Estimates for ideal, clean interfaces

{"formula": "cubic SrTl(111) deposited on tetragonal BaHI(001)", "xc": "surrogate r2SCAN+rVV10", "remark": "this method failed a lab check: work of separation", "work of separation (WoS) [J/m2]": 0.3}
{"formula": "hexagonal Be(0001) deposited on hexagonal Ru2B3(10-10)", "xc": "surrogate r2SCAN+rVV10", "work of separation (WoS) [J/m2]": 4.3}